Compound & Symmetry & Theory & Result \\
\hline
monoclinic Hf$_5$Nb$_{10}$S$_{24}$(001) slab & No. 12 & ML-RPBE & DFT-RPBE OH adsorption energy -0.7 eV \\
monoclinic BaZn$_2$(PO$_4$)$_2$ & No. 14 & ML-r2SCAN & isotopically pure average lattice thermal conductivity at 300 K (r2SCAN, BTE) 1.1 W m-1 K-1 \\